Estimated by a model fitted to DFT

I(C) diffusing via V(C) carrying total charge -1 in 3C-SiC was studied in surrogate HSE06, where its migration barrier equals 4.83 eV. Within ML-predicted r2SCAN, the interstitial P atom in charge state -1 in Ga2O3 (β-phase) is found to have a migration energy of 0.86 eV. Within ML-r2SCAN, the interstitial Al atom in charge state +1 in TiO2 (space group P42/mnm) (rutile) is found to have an energy barrier for diffusion (excluding formation) of 1.31 eV. Within ML-r2SCAN, mobile interstitial H, q = -1 in GeO2 (space group P3121) (α-quartz) is found to have a rate-limiting migration barrier of 0.88 eV. Within ML-estimated r2SCAN, interstitially diffusing Co in charge state +1 in BN (hexagonal) is found to have a rate-limiting migration barrier of 0.15 eV. Within ML-r2SCAN, interstitial Ru diffusion in Al2O3 (space group R-3c) (corundum, charge 0) is found to have a diffusion barrier of 2.46 eV. Within surrogate HSE06, the +1 state of In(i) in CaF2 (space group Fm-3m) (fluorite-type) is found to have a kinetic barrier to long-range diffusion of 1.17 eV. Mn migration by the interstitial mechanism in Sc2O3 (space group Ia-3) (bixbyite, charge +2) was studied in ML-predicted HSE06, where its migration barrier equals 0.99 eV. Si_S–V_S pair, q = -2 in ZnS (space group F-43m) (zinc-blende) was studied in ML-estimated r2SCAN, where its migration barrier equals 2.82 eV. The W interstitial in the +2 charge state in BeO (wurtzite) was studied in ML-HSE06, where its migration enthalpy equals 2.33 eV. Interstitially diffusing H carrying total charge -1 in LaAlO3 (space group R-3c) (rhombohedral) was studied in ML-r2SCAN, where its kinetic barrier to long-range diffusion equals 0.93 eV. Within estimated r2SCAN, Al_i in the +1 charge state in zinc-blende InP is found to have a long-range migration barrier of 1.25 eV. The -6 state of Mg_Zr with a neighbouring V_Zr in tetragonal ZrO2 was studied in ML-HSE06, where its migration energy equals 2.64 eV. Within ML-r2SCAN, Ta substituting Zn and migrating via a Zn vacancy with charge -2 in ZnTe (zinc-blende) is found to have an energy barrier for diffusion (excluding formation) of 1.58 eV. Mobile interstitial Se [+2] in InGaAs2 (ordered zinc-blende) was studied in ML-r2SCAN, where its activation energy for migration equals 0.89 eV. Within ML-r2SCAN, Mo on the Ge site paired with a Ge vacancy in the -1 charge state in Ge (diamond-cubic) is found to have a migration barrier of 1.4 eV. Within ML-predicted r2SCAN, As_i with charge +1 in Y3Al5O12 (garnet) is found to have a hopping barrier for long-range diffusion of 0.93 eV. Sr on B moving with a neighbouring V_B with charge 0 in BAs (space group F-43m) (zinc-blende) was studied in estimated HSE06, where its migration energy equals 3.74 eV. Within estimated r2SCAN, As in interstitial configuration with charge +3 in C (space group Fd-3m) (diamond-cubic) is found to have a kinetic barrier to long-range diffusion of 3.95 eV. Mobile interstitial N with charge -1 in cuprite Cu2O was studied in ML-HSE06, where its long-range migration barrier equals 1.11 eV. Within surrogate r2SCAN, the +3 state of W interstitial in orthorhombic Si2N2O is found to have a hopping barrier for long-range diffusion of 1.19 eV. Within ML-estimated r2SCAN, the Cr_Pt-V_Pt pair in fcc Pt is found to have a migration barrier of 1.25 eV. Within estimated r2SCAN, vacancy-mediated Zr_Zn (V_Zn partner) [-2] in ZnO (wurtzite) is found to have an energy barrier for diffusion (excluding formation) of 1.38 eV. Within ML-predicted r2SCAN, C atom at an interstitial site [0] in La2O3 (space group P-3m1) (hexagonal) is found to have a migration enthalpy of 1.55 eV.